* Ga6InMn2Mo3Se23 (space group No. 4): ML-r2SCAN and r2SCAN+rVV10 high-frequency dielectric constant 10.2
* strontium tin sulfide (SrSn3S4) (space group No. 6): ML-r²SCAN ion-clamped dielectric constant (r²SCAN) 11.0